ML estimates (not first-principles results)

ML-r2SCAN predicts that In2KCsTe4O12 in P-1, #2 has an estimated energy band gap of 3.78 eV.